The following values are all machine-learning estimates of the named functional's results, rather than calculations or measurements. Some random noise has been added.

The ML-estimated r2SCAN+rVV10 number for the film-substrate work of separation (including relaxation, with the impurity remaining on the surface where it is more stable) of an overlayer of Sn(100) on rock salt-type VN(001) with fluorine at an areal density of 4.0 nm^-2 at the buried interface (remark: this method has passed no lab check, and failed one on pairs that react) is about 0.8 J/m2.
[ML-estimated HSE06] The neutral-interstitial binding energy for an interstitial nitrogen atom attached to the vacancy-centred Ge2V cluster in diamond cubic Si (Fd-3m) is about 3.7 eV.
Method: ML-estimated HSE06; property: binding energy (positive if they attract) (between neutral defects); structure: the Ru interstitial next to substitutional Ag in Ge; value: 1.8 eV.
According to ML-estimated HSE06, the Eb (neutral defects, isolated defects minus complex) for Sb on Ge's site next to interstitial Nb in zinc-blende SiGe (F-43m, an ordered alloy) equals 0.5 eV.
With the ML-estimated r2SCAN+rVV10 functional, the relaxed work of separation for an interface holding fluorine at a dose of 2.4e14 cm^-2 between Pt(111) and lithium niobate-type LiNbO3(11-20) (remark: this method failed a lab check: a work of adhesion's change between two substrates) works out to 1.4 J/m2.
For Si on Te's site next to interstitial O in zinc-blende CdTe (F-43m), the binding energy for neutral defects (energy released on pairing) expected from ML-estimated HSE06 is 2.47 eV.
For a monovacancy with three B substituted in its first shell in diamond-cubic Ge (No. 227) with a single niobium interstitial attached, the ML-estimated HSE06 capture energy (drop in energy on adding one neutral interstitial to the neutral cluster) is 4.56 eV.
When indium on a host lattice site at the CaGe/Si(100) interface (remark: an idealized interface) is treated with ML-estimated r²SCAN, the minimum segregation energy (interface minus semiconductor interior, at the most favourable site) is -0.9 eV.
Checked the ML-estimated HSE06 neutral-state binding energy for the Sb_Se substitutional defect as a nearest neighbour of the Li_Mo substitutional defect in monolayer MoSe2 and got about 1.3 eV.
Next is bixbyite-type Sc2O3(110) coated with Fe(110), with 7.3e14 chlorine atoms per square centimetre at the boundary (remark: this method failed a lab check: a work of adhesion's change between two substrates), where ML-estimated r2SCAN+rVV10 puts the work of separation after relaxation at about 0.47 J/m2.
According to ML-estimated HSE06, the E_b for neutral pair from neutral constituents (energy cost of separating the pair) for barium replacing gallium adjacent to a ruthenium interstitial defect in gallium nitride (GaN) equals 3.3 eV.
[ML-estimated r²SCAN] The minimum segregation energy (interface minus semiconductor interior, at the most favourable site) for an interface between Ti2Pd3 and SiGe(110) containing the beryllium-on-Si substitution (remark: an idealized interface) is -1.5 eV.
